Crystal	Symmetry	Case	Method	Remark	Result
monoclinic Ir1 Pt3 Rh4	No. 12	-	ML-r2SCAN meta-GGA	-	predicted band gap 0.0 eV
amorphous Ni72B23P5	-	-	ML-r2SCAN meta-GGA	a learned potential made the glass	density 8.1 g/cm³
(010)-oriented triclinic Be2 Hg1 S3 surface	No. 2	-	ML-r2SCAN+rVV10	-	ionization energy 6.4 eV
Li2FeMoO4	I-4m2	-	ML-HSE06 hybrid DFT	-	predicted band gap 1.4 eV
I41md NbP(101) on Pnma BaBr2(100)	-	-	ML-r2SCAN+rVV10 with HSE06 band edges	this method failed a lab check	electron barrier 1.8 eV
amorphous Zn₁₉.₄Ti₁₀.₄W₇.₅O₆₂.₇	-	-	ML-r2SCAN+rVV10	a learned potential made the glass	Young's modulus 78 GPa
(310)-oriented tetragonal B1 O4 Y5 surface	No. 87	-	ML-r2SCAN meta-GGA	-	work function 2.1 eV
(010)-oriented monoclinic Ca3 Li2 O12 S4 surface	No. 15	from the bulk band edges	ML-r2SCAN meta-GGA	-	ionization energy 6.1 eV
orthorhombic Ca1 Pd1 Se1 Th1	No. 38	-	ML-r2SCAN meta-GGA	-	plasma frequency 3.0 eV
(001)-oriented orthorhombic Ba3 Ga2 Sb4 surface	No. 19	from the bulk band edges	ML-HSE06 hybrid DFT	-	ionization energy 3.5 eV
bilayer Hf5Bi2Se4	-	-	ML-r2SCAN+rVV10	this method failed a lab check	work of separation 0.42 J/m²
rhombohedral F6 Li1 Sb1	No. 148	Cr_Sb	ML-DD-RSH-CAM	further charges may be stable	transition level above valence band (+1/0) 2.8 eV